Estimates, from a fitted model

# ML-estimated bulk modulus [GPa]; ML-estimated highest optical mode frequency [cm⁻¹]; ML-estimated thermal conductivity [W/m·K]; ML-estimated formation enthalpy [eV/atom]; ML-estimated modulus of elasticity [GPa]
MnPd5Ge (space group P4/mmm), 160, 241, 23.3, -0.43, 161
GaBeB, 132, 716, 40.8, -0.07, 258
NdP6, 53, 511, 3.54, -0.57, 78
Ho₃TiOs₃, 140, 290, 12.2, -0.42, 132
Na2PdBr6, 16.3, 255, 0.96, -0.99, 15.4
CaNa2 (space group P63/mmc), 10.3, 176, 68, -0.01, 9.0
Sb8Se3, 44.6, 188, 1.09, -0.13, 54
CoAl2(GeO4)2, 119, 940, 3.64, -2.45, 139